Estimated by a model fitted to DFT

Calculations on P4/mmm CoPt(001) on I4/mmm Ba4As2O(101) with ML-estimated r2SCAN+rVV10 (remark: this method failed a lab check: work of separation) yield a work of separation of 1.75 J/m^2.

Calculations on a film of SnTe(111) on NaLuS2(0001) with ML-estimated r2SCAN+rVV10 yield a work of separation of 0.62 J/m^2.

Calculations on a film of CaAg(111) on PdHg(101) with ML-estimated r2SCAN+rVV10 yield a work of separation of 1.85 J/m^2.

With ML-estimated r2SCAN+rVV10, we obtain for Pm-3m HoTl(110) on Pm-3m NdHg(110) a work of separation of 2.13 J/m^2.

Calculations on Im-3m Ta(110) on P6/mmm LaGa2(10-12) with ML-estimated r2SCAN+rVV10 yield a work of separation of 2.84 J/m^2.

Calculations on a film of Cu2CdSnTe4(101) on ScVO4(100) with ML-estimated r2SCAN+rVV10 yield a work of separation of 0.33 J/m^2.

Calculations on a film of TbTe(100) on Zr2N2S(0001) with ML-estimated r2SCAN+rVV10 (remark: this method failed a lab check: work of separation) yield a work of separation of 0.94 J/m^2.

With ML-estimated r2SCAN+rVV10, we obtain for a film of YSe(100) on HgF2(110) (remark: this method failed a lab check: work of separation) a work of separation of 4.77 J/m^2.

Calculations on Pm-3m BaZrO3(100) on I4/mmm Ca4Sb2O(001) with ML-estimated r2SCAN+rVV10 yield a work of separation of 0.89 J/m^2.

With ML-estimated r2SCAN+rVV10, we obtain for a film of YAg(110) on Ti3O(10-11) a work of separation of 2.72 J/m^2.

With ML-estimated r2SCAN+rVV10, we obtain for a film of Mo2GaC(0001) on CoSi2(110) a work of separation of 4.87 J/m^2.

Calculations on a film of ZrNi3(0001) on MoP2(111) with ML-estimated r2SCAN+rVV10 yield a work of separation of 3.4 J/m^2.

Calculations on a film of InP(100) on ZnSe(100) with ML-estimated r2SCAN+rVV10 yield a work of separation of 2.63 J/m^2.

Calculations on a film of KCl(100) on LiI(111) with ML-estimated r2SCAN+rVV10 yield a work of separation of 0.38 J/m^2.

With ML-estimated r2SCAN+rVV10, we obtain for a film of Ni3Se2(01-12) on PdCoO2(01-12) a work of separation of 1.1 J/m^2.

Calculations on a film of Tc(0001) on PtGe(101) with ML-estimated r2SCAN+rVV10 yield a work of separation of 3.63 J/m^2.

With ML-estimated r2SCAN+rVV10, we obtain for Pm-3m NiAl(110) on Pm-3m RbGeI3(100) (remark: this method failed a lab check: work of separation) a work of separation of 0.51 J/m^2.

Calculations on a film of Ba3V2O8(0001) on trigonal GeO2(10-10) with ML-estimated r2SCAN+rVV10 yield a work of separation of 0.61 J/m^2.

Calculations on a film of Na2PtO2(011) on TlF(001) with ML-estimated r2SCAN+rVV10 yield a work of separation of 0.58 J/m^2.

Calculations on Pm-3m NbRh3(100) on Fd-3m LiGa(100) with ML-estimated r2SCAN+rVV10 yield a work of separation of 3.5 J/m^2.

With ML-estimated r2SCAN+rVV10, we obtain for a film of BiCuS2(001) on MgBr2(0001) a work of separation of 0.18 J/m^2.

With ML-estimated r2SCAN+rVV10, we obtain for a film of PtSb(10-11) on SrTe(100) (remark: this method failed a lab check: work of separation) a work of separation of 1.01 J/m^2.

With ML-estimated r2SCAN+rVV10, we obtain for a film of CaAg(111) on Sr2ZnN2(001) (remark: this method failed a lab check: work of separation) a work of separation of 1.1 J/m^2.

Calculations on a film of Ca(100) on CoGe2(111) with ML-estimated r2SCAN+rVV10 yield a work of separation of 2.26 J/m^2.